Estimates from a network trained on simulations for possibly hypothetical materials (not first-principles results).

Task: estimate the ML-r2SCAN with HSE06 band edges result for Ag3In on ZnO(0001) (remark: this method failed a lab check).
Answer: φBn -0.2 eV

Q: What does ML-r²SCAN give for amorphous Y59Si35Ti6 oxide (remark: a learned potential made the glass)?
A: The ΔEf is -3.5 eV/atom.

Q: What does ML-HSE06 give for a promethium-on-calcium substitution in CaAu3ON3 (space group P1, no. 1) (remark: further charges may be stable; 4f levels left out)?
A: The (1+/0) donor level above the valence band is 1.6 eV.

Task: estimate the ML-PBEsol with spin–orbit coupling result for MnPdSb6 (space group Pn-3, no. 201).
Answer: ρ(300 K) 65 uOhm cm

Task: estimate the ML-r2SCAN+rVV10 with HSE06 band edges result for P-6m2 NbN(10-10) on R-3m CsICl2(01-12) (remark: this method failed a lab check).
Answer: φBn 1.9 eV

Q: What does ML-r²SCAN give for the (110) surface of Zr8C2N (space group I-43m)?
A: The surface energy σ is 2.0 J/m2.

Task: estimate the ML-HSE06 with spin–orbit coupling result for the InP/In0.625Ga0.375As heterojunction, strained to In0.375Al0.625As (001) (remark: this method failed a lab check).
Answer: band offset VBM(first layer) − VBM(second layer) -0.5 eV

Task: estimate the ML-r2SCAN+rVV10 result for amorphous Fe57Si32La11 oxide (remark: a learned potential made the glass).
Answer: E-modulus 79 GPa

Q: What does ML-r²SCAN give for Fe2P2O5 (space group P-1)?
A: The estimated energy band gap is 0.9 eV.

Q: What does ML-r2SCAN with HSE06 band edges give for Bi on Ge's site in Ge7Si9 (space group Pm) (remark: further charges may be stable)?
A: The (0/1-) acceptor level above the valence band is 0.9 eV.

Task: estimate the ML-r²SCAN result for the (11-20) facet of BaCd(SeO3)2 (space group P6_3cm, no. 185).
Answer: surface energy σ 0.4 J/m2

Q: What does ML-r²SCAN give for LaZr on amorphous Al2O3 (remark: a learned potential made the glass; this method failed a lab check)?
A: The effective work function (EWF) is 3.4 eV.